Estimated by a model fitted to DFT

With ML-estimated r2SCAN+rVV10, we obtain for P21/c LaTaO4(100) on P-4m2 Ga2AsP(112) [zincblende (110)] a work of separation of 0.89 J/m².
Calculations on an InF3(0001) (R-3c)/CaCd2P2(10-11) (P-3m1) junction with ML-estimated r2SCAN+rVV10 yield a work of separation of 0.81 J/m².
Calculations on a PdGe(011) (Pnma)/RuAl(110) (Pm-3m) junction with ML-estimated r2SCAN+rVV10 yield a work of separation of 2.79 J/m².
Calculations on a Pt2Si(112) (I4/mmm)/Sr2Sn(100) (Pnma) junction with ML-estimated r2SCAN+rVV10 (remark: this method failed a lab check: work of separation) yield a work of separation of 2.15 J/m².